Estimated by a model fitted to DFT

Nb (niobium) in #229, migration of the F interstitial, bcc / surrogate r²SCAN / migration barrier 0.93 eV
ZnO (zinc oxide) in #186, migration of the Ti interstitial, wurtzite, q=+2 / ML-estimated r²SCAN / migration barrier 1.16 eV
Al2O3 in R-3c, Ni migration by the interstitial mechanism, corundum, charge +1 / ML-estimated HSE / migration barrier 2.03 eV
GaSb (gallium antimonide) in #216, migration of the Ti interstitial, zinc-blende, q=+2 / ML-r²SCAN / migration barrier 1.26 eV